* Ba4AlNbO8 [P21/c]: ML-r²SCAN CBM effective mass 2.16 m₀
* Y2Ga2Se3O3 [R-3m], neutral Y vacancy (VY), in the yttrium-rich limit: ML-r²SCAN defect formation energy 10.93 eV
* LaAlO3(11−20)–Ru(0001) interface: ML-r2SCAN+rVV10 with HSE06 band edges electron injection barrier 1.77 eV
* antifluorite Na2O(110) covered by α-Ga(100): ML-r2SCAN+rVV10 (remark: this method failed a lab check) interfacial work of separation 1.22 J/m²
* Li-doped hcp-Co at 600 K: ML-r²SCAN GB segregation free energy -0.20 eV
* SrTmCuS3 (001) [Cmcm]: ML-r²SCAN (remark: 4f levels left out) VBM depth below vacuum 4.60 eV
* KYP2O7 [Cmcm], neutral O vacancy, O-rich: ML-r²SCAN defect formation energy 4.60 eV
* Ca3(NbSe4)(NbO4) [P4/nmm]: ML-r²SCAN (remark: without LO-TO splitting) ω_max(Γ) 821 cm^-1
* β-(Al0.375Ga0.625)2O3/β-Al1.5In0.25Ga0.25O3 heterojunction, pseudomorphic on β-Al0.25Ga1.75O3(010): an ML model of a dielectric-dependent hybrid + SOC (remark: this method failed a lab check) conduction band offset Ec(β-Al1.5In0.25Ga0.25O3) − Ec(β-Al0.75Ga1.25O3) 0.18 eV
* IrPb on amorphous Al2O3: ML-r²SCAN (remark: a learned potential made the glass) unrelaxed W_sep 0.26 J/m²
* a-Hf33Ge41Si26 (at.%): ML-r2SCAN+rVV10 (remark: a learned potential made the glass) Young's modulus E 108 GPa
* Cs3KPb4Cl8F4 [P21/m]: ML-HSE estimated band-gap energy 4.46 eV
* MgZnSi2As4 [I-4], at 300 kelvin: ML-r2SCAN+rVV10 phonon thermal conductivity of the isotopically pure crystal 17.3 W m-1 K-1
* Ba2CoPtN [P4/mmm], (103) surface: ML-r²SCAN workfunction 2.29 eV
* ZrPtAl [P-62c]: ML-PBEsol + SOC electrical resistivity at 300 K 199 μΩ cm
* FeLu6S4 (100) [Cmcm]: ML-r²SCAN workfunction 3.15 eV
* Sc4GeAsS2 [I4/mmm]: ML-GGA-PBEsol estimated band-gap energy 0.00 eV
* ordered Sr0.75Ca0.25O [Pm-3m], Zn interstitial defect (Zn_{i}): an ML model of the study of a defect (r2SCAN, against HSE06's band edges) (remark: further charges may be stable) mid-gap defect formation energy in the most favourable chemical-potential limit 2.68 eV
* Cu [Fm-3m], dilute Au solute: ML-r²SCAN solution energy relative to the elemental solute 0.11 eV
* Ta2Fe3Pt [P63/mmc]: ML-r²SCAN (remark: without LO-TO splitting) ω_max(Γ) 329 cm^-1
* Nb6Te4RuPb2 (100) [C2/c]: ML-r2SCAN+rVV10 workfunction 4.28 eV
* Ba3La2Sb4 [C2/c], Fe on La's site: ML-HSE (remark: further charges may be stable) (0/-) defect level above the top of the valence band 0.13 eV
* amorphous Si52Ta48 oxide: ML-r²SCAN (remark: a learned potential made the glass) E_form -2.92 eV/atom
* Li5MoO5 [C2/m]: ML-HSE estimated band-gap energy 1.59 eV